Estimates, from a fitted model

For each compound: ML-estimated direct gap [electron volts]; ML-estimated bulk modulus B [gigapascals]; ML-estimated total thermal conductivity [W/(m K)]
ScB$_2$N$_3$ is 3.6, 152, 20.2
CsInSb$_2$S$_5$ is 2.3, 21.9, 0.75
Cs$_2$Ag$_2$GeS$_4$ is 3.2, 21.5, 0.475
EuTmLiSe3 is 1.8, 46.1, 1.58
rhombohedral YbBi$_2$O$_4$ [#166] is 2.1, 76, 1.96
Ag$_3$Cr$_3$S$_8$W is 1.0, 77, 0.86
Sn$_{0.77}$In$_{0.23}$S is 1.5, 36.2, 0.89
Ta$_2$CuO$_6$ is 2.3, 197, 4.89
CeSeBr is 2.1, 46.3, 1.23
AlSi is 1.5, 83, 23.2
NiS$_4$Mo is 1.1, 54, 5.0
CrSe3 is 0.72, 39.7, 2.48
cubic Ba$_{0.08}$Sr$_{0.92}$TiO$_3$ [#221] is 3.7, 170, 7.9
Cs2CuBiBr5.9I0.1 is 2.0, 21.4, 0.281
Cs$_2$Eu$_3$Sn$_2$Se$_8$ is 1.7, 21.3, 0.74
Ta$_{0.39}$Hf$_{0.5}$N$_{0.61}$O$_{1.5}$ is 3.0, 198, 4.13
In$_{0.12}$Ga$_{1.88}$Se$_3$ is 2.3, 42.9, 1.49
K$_{0.03}$In$_{1.69}$As$_{0.26}$S$_3$ is 2.7, 41.6, 1.04
NbK$_3$Se$_4$ is 2.5, 17.1, 0.93
lithium thioantimonate is 3.4, 30.7, 3.66
Re$_{0.01}$S$_2$Mo$_{0.99}$ is 1.8, 54, 83
ordered Cs$_{0.5}$Li$_{0.5}$Cl is 7.7, 19.3, 0.77
CsK$_{0.05}$Rb$_{0.95}$P$_2$Se$_8$ is 2.3, 13.2, 0.62
Sc$_{0.99}$Y$_{0.01}$N is 1.9, 221, 20.6